Machine-learning estimates for known or invented materials (not simulated directly):

Crystal	Space group	Theory	Result
Yb2GaC	No. 166	ML-r2SCAN	bulk modulus (K) 54 GPa
Li3La2MnSnSe6	No. 11	ML-r²SCAN and HSE06	infrared intensity sum 4548 km/mol
Nd4PmTm3Se8	No. 166	ML-r²SCAN+rVV10	bandwidth of hyperbolic dispersion 0.00 eV
KHg(SCN)3	P21/m	ML-r²SCAN with spin–orbit coupling	spin splitting of the conduction band 0 meV
Na3CoNp2Se6	No. 2	ML-HSE06	estimated E_g^dir 1.7 eV
Na4MnHfO6	No. 5	ML-r²SCAN+U	ΔE to next CB (same spin) 0.1 eV
alpha-Gd2Si2O7	-	ML-HSE06	electronic polarizability volume 14 Å³ per formula unit
PdAg7	Fm-3m	ML-r2SCAN	transverse sound velocity 1.8 km/s
SiF4	No. 14	ML-r²SCAN+rVV10 shifted to the HSE06 gap	photon energy hν at the 1 per micron onset of direct absorption 9.9 eV
Ti35Cr8Ni8Ir16	R3	ML-r2SCAN	absolute spin polarisation at the Fermi level 4 %
C11H16Cl2Pb2OPdS	No. 2	ML-r²SCAN+rVV10 shifted to the HSE06 gap	n at 589 nm 2.0
SrZnF4	No. 14	ML-r2SCAN	effective mass of the electron polaron 1.6 m_0